At the ML-r2SCAN+U level, monoclinic CoNiP$_{2}$O$_{7}$ in C2 shows an elastic stiffness C66 of 43.9 GPa.

At the ML-r2SCAN meta-GGA level, RhZnGa4 in I4/mcm shows an elastic stiffness C66 of 27.8 GPa.

According to ML-r2SCAN meta-GGA, tetragonal Pd$_{2}$YBa in P4/mmm has an elastic stiffness C66 of 23.3 GPa.

At the ML-r2SCAN meta-GGA level, tetragonal Mo$_{2}$BaSrO$_{8}$ in I$\bar{4}$m2 shows an elastic stiffness C66 of 1.0 GPa.

According to ML-r2SCAN meta-GGA, monoclinic RhNi$_{2}$Co$_{2}$ in C2/m has an elastic stiffness C66 of 139.3 GPa.

At the ML-r2SCAN meta-GGA level, orthorhombic RhMoV$_{3}$Mn$_{6}$Ti in Pmmm shows an elastic stiffness C66 of 75.7 GPa.

At the ML-r2SCAN meta-GGA level, tetragonal Au$_{3}$Al$_{2}$ in I4/mmm shows an elastic stiffness C66 of 60.4 GPa.

At the ML-r2SCAN meta-GGA level, monoclinic Au$_{2}$InCa$_{8}$ in C2/m shows an elastic stiffness C66 of 18.5 GPa.

According to ML-r2SCAN+rVV10, tetragonal Ag$_{3}$SiTe$_{4}$ in I$\bar{4}$2m has an elastic stiffness C66 of 13.9 GPa.

According to ML-r2SCAN meta-GGA, tetragonal In$_{8}$PtLa$_{2}$ in P4/mmm has an elastic stiffness C66 of 33.0 GPa.

At the ML-r2SCAN+rVV10 level, monoclinic PbAgTeS$_{2}$ in C2/m shows an elastic stiffness C66 of 12.2 GPa.

According to ML-r2SCAN meta-GGA, monoclinic GaZnBa in C2/m has an elastic stiffness C66 of 16.4 GPa.

At the ML-r2SCAN+rVV10 level, triclinic Se$_{8}$H$_{8}$LaClO$_{9}$ in P$\bar{1}$ shows an elastic stiffness C66 of 11.6 GPa.

According to ML-r2SCAN+U, orthorhombic ZnLiPO$_{4}$ in Cmcm has an elastic stiffness C66 of 40.1 GPa.

At the ML-r2SCAN+rVV10 level, monoclinic AuRbI$_{4}$ in C2/c shows an elastic stiffness C66 of 4.3 GPa.

At the ML-r2SCAN meta-GGA level, tetragonal Ga$_{3}$AlMg$_{4}$Ba$_{2}$ in P$\bar{4}$m2 shows an elastic stiffness C66 of 26.3 GPa.

According to ML-r2SCAN meta-GGA, orthorhombic In$_{2}$Sr$_{5}$ in Ibam has an elastic stiffness C66 of 17.2 GPa.

At the ML-r2SCAN meta-GGA level, tetragonal PdIr$_{2}$TaB in P4/mmm shows an elastic stiffness C66 of 117.7 GPa.

According to ML-r2SCAN meta-GGA, triclinic Si$_{3}$O$_{8}$Te in P1 has an elastic stiffness C66 of 27.1 GPa.

According to ML-r2SCAN meta-GGA, Ba2Sr2Be4Al2Ag in P1 has an elastic stiffness C66 of 17.8 GPa.

According to ML-r2SCAN meta-GGA, Ca2TiPt4Si3 in P-4m2 has an elastic stiffness C66 of 29.4 GPa.

According to ML-r2SCAN meta-GGA, tetragonal SnIn$_{3}$Ag$_{4}$Sr$_{2}$ in P$\bar{4}$m2 has an elastic stiffness C66 of 15.0 GPa.

At the ML-r2SCAN+U level, orthorhombic NbVMnO$_{6}$ in P2$_{1}$2$_{1}$2$_{1}$ shows an elastic stiffness C66 of 67.2 GPa.

At the ML-r2SCAN meta-GGA level, triclinic Zn$_{3}$Ba$_{9}$Te$_{4}$Se$_{8}$ in P1 shows an elastic stiffness C66 of 20.4 GPa.